Estimates, from a fitted model

ML-estimated band gap [electron-volts]:
Pb₀.₉₆Ge₀.₀₄Se (space group Fm3̄m) | 0.22
GaAs0.72Bi0.28 | 0.43
Cs2KSb | 1.2
Cd0.5Zn0.5MoSe3 | 1.1
CdBrF | 4.7
Cu₂.₀₅Cd₀.₉₈Sn₀.₉₉Se₃.₄Te₀.₆ (space group I4̄2m) | 0.9
Y₀.₁₇Zn₀.₈₃O (space group P6₃mc) | 3.5
Ge₀.₀₈Sn₀.₉₂F₄ | 6.3
ordered K₂.₇₅Li₀.₂₅CoS₄ | 1.5
Cd₀.₀₂In₀.₉₈Te₀.₀₁As₀.₉₉ | 0.50
ordered Ba₁.₅Ca₀.₅SnO₃ (space group P3̄m1) | 2.7
Yb2HfZrPbO8 | 3.5
Cd0.99Hg0.01O (space group Fm-3m) | 2.4
Zn₂WSO₇ | 4.5
MnIr₂S₄ | 1.1
Ca₂MgMoO₆ (space group Fm3̄m) | 2.7